# Values estimated by a neural network for materials that may not exist (not first-principles results)

When P2₁/m Ir₄Si₅(001) grown on F4̄3m InP(110) is calculated with ML-r²SCAN+rVV10 (remark: this method failed a lab check), the interface separation energy is 1.69 J/m².
When the BaCu₂O₂(112) surface (I4/mmm) is calculated with ML-r²SCAN, the surface energy σ is 0.67 J/m².
When Mo₃Nd₂O₁₂ (R3) is calculated with ML-HSE (remark: 4f levels left out), the predicted E_gap is 5.35 eV.
We ran an ML model of a dielectric-dependent hybrid+SOC on the junction between SrSn₀.₂₅Zr₀.₇₅O₃ and SrSnO₃ (substrate: SrHfO₃(001)) (remark: this method failed a lab check) and found that its hole barrier from SrZr₀.₇₅Sn₀.₂₅O₃ into SrSnO₃ is 0.03 eV.